Learned estimates of DFT results for possibly hypothetical materials (not first-principles results):

Crystal	Space group	Case	Functional	Remark	Result
LaPt₂SnNi	P4/nmm	-	ML-r2SCAN	-	energy of formation -0.80 eV/atom
(1 1 2)-oriented Rh₁₆Pt₇Al surface	Cm	-	ML-r2SCAN	-	surface energy 2.29 J/m2
junction between ZnMgS (Zn content 93.75%) and HgZnS (Hg content 12.5%), pseudomorphic on ZnSe(001)	-	-	ML-HSE06 with spin–orbit coupling	this method failed a lab check	electron barrier from the first layer into the second -0.39 eV
(1 1 0)-oriented HfZr₂Ir₃ surface	Immm	-	ML-r2SCAN	-	work function 3.95 eV
Na(110) on ZrO2(001) (baddeleyite structure)	-	-	ML-r²SCAN+rVV10	this method failed a lab check	work of separation 0.85 J/m²
MnAs₃O₉	C222₁	-	ML-r²SCAN+U+rVV10	-	predicted band gap 1.25 eV
Bi₂TaO₅F	Pca2₁	-	ML-r2SCAN	-	electronic permittivity 5.16
(1 1 4)-oriented MnZrN₂ surface	Cmcm	-	ML-r²SCAN+rVV10	-	work function 3.22 eV
interface between HfB₂ and Si(110), with interfacial Se	-	-	ML-r2SCAN	-	interface energy 1.65 J/m²
Ca₅MgTe₆	C2/m	Br_Te center	ML-r²SCAN+rVV10 with HSE06 band edges	further charges may be stable	transition level above valence band (+1/0) 2.35 eV
MoCr4	Immm	-	ML-r2SCAN	-	energy of formation 0.13 eV/atom
YAs₃O₉	P2₁/m	Y diffusion via vacancies, ion charge: 3, path: the easiest	ML-HSE06 on a learned potential's paths	-	migration barrier 2.69 eV
Cs₅UFeIBr₁₀	I4₁22	-	ML-r²SCAN+U+rVV10	-	shear modulus 7.0 GPa
amorphous Nb₁₅.₁W₈.₇Si₄.₂O₇₂.₁	-	-	ML-r²SCAN with HSE06's shift	a learned potential made the glass; this method failed a lab check	predicted Tauc gap 4.09 eV
Ga(010) on TaSi2(0001) (C40 structure)	-	-	ML-r²SCAN+rVV10	this method failed a lab check	work of separation 2.51 J/m²
K4AtBr3	Cmmm	-	ML-r²SCAN+rVV10	-	hole mass 2.22 m_e
a-Al₂O₃ covered by largely disordered PbRh	-	-	ML-r2SCAN	a learned potential made the glass	unrelaxed work of separation 0.49 J/m²
Ca₃Ag₄Si₃	Cmcm	-	ML-r2SCAN	-	plasma frequency 3.36 eV
(1 1 1̄)-oriented LiMgAlSe₃ surface	Cc	-	ML-r²SCAN+rVV10	-	ionization energy 6.15 eV
(1 1 1)-oriented ZrNiAs₂ surface	P4/nmm	-	ML-RPBE	-	adsorption energy of N by RPBE 0.44 eV
amorphous Zr₁₃.₉Al₁₁.₇Lu₈.₁Si₂.₉O₆₃.₄	-	-	ML-r²SCAN+rVV10	a learned potential made the glass	formation energy -3.50 eV/atom
amorphous GeAsSbTe (atomic ratio Ge:As:Sb:Te = 25:16:4:55)	-	-	ML-r²SCAN+rVV10	a learned potential made the glass	Young's modulus 22.2 GPa
(1 1 0)-oriented Na₃CoO₄ surface	Pmn2₁	-	ML-r2SCAN	-	ionization energy 3.95 eV
BCo₂Ni₈	C2/m	V_Ni (q = 0) center, Ni-rich regime	ML-r2SCAN	-	defect formation energy 1.27 eV